ML estimates for real and hypothetical materials.

| crystal | symmetry | case | functional | upper cut-off frequency enclosing 90% of the integrated spectral thermal conductivity κ(ω) [cm^-1] |
|---|---|---|---|---|
| Ta3Nb2V5Ag30Te40 | P-1 | temp. 300 K | ML-r2SCAN+rVV10 | 44 |
| BaBiSbO6 | P-31c | temp. 300 K | ML-r²SCAN | 171 |